These calculated values have been blurred a little, so none is exact

Compound  Symmetry  System  Functional  Remark  Result
trigonal GeO2  P3121  Hf interstitial migration, α-quartz, q=+2  approximate r2SCAN  The program warned of excitonic_instability at the lowest form or on the highest hop, so an electronic state may not be the lowest; At the highest saddle the closed shell isn't the lowest electronic state  migration barrier (along [0 0 1]) 2.55 eV
hexagonal AlN  P63mc  Si interstitial migration, wurtzite, q=+4  approximate r2SCAN  r2SCAN's barrier changed by +0.40 eV from the smaller supercell to the larger, so it may not be converged in the cell's size  migration barrier (within the (0 0 1) plane) 2.71 eV